Estimated by a model fitted to DFT

With ML-estimated HSE06, we obtain for an extra, interstitial carbon atom beside a Ca_Si substitution in α-quartz SiO2 a binding energy of the complex formed via Ca_Si(-2) + C_i(-2) → Ca_Si–C_i(-4) of -1.67 eV.
Calculations on a single N vacancy adjacent to the Cd_B substitutional defect in hexagonal BN with ML-HSE06 yield a binding energy (positive if they attract) (between neutral defects) of 6.61 eV.
With ML-estimated r2SCAN, we obtain for N in interstitial configuration with charge +3 in SiC [P63mc] (4H) an activation energy for migration of 1.64 eV.
With ML-estimated HSE06, we obtain for a nearest-neighbor pair of Zr on the Hf site and a P atom occupying an O site in monoclinic HfO2 a charge-neutral pair binding energy of 0.06 eV.
With ML-estimated HSE06, we obtain for Ta at a Ga site beside Ga on the As site in cubic GaAs (remark: shallow levels aren't counted) a +1/0 level relative to the VBM of 0.18 eV.
Calculations on a Li_i interstitial beside a P_O substitution in bixbyite In2O3 with ML-predicted HSE06 yield a neutral complex dissociation energy of 1.13 eV.
With estimated HSE06, we obtain for a nearest-neighbor pair of a Cl_i interstitial and a Pt_Si substitution in diamond cubic Si [Fd-3m] a neutral binding energy of 1.46 eV.
With ML-estimated HSE06, we obtain for Mo on Al's site next to interstitial Ni in θ-Al2O3 (remark: shallow levels aren't counted) a +2/+1 level relative to the VBM of 2.68 eV.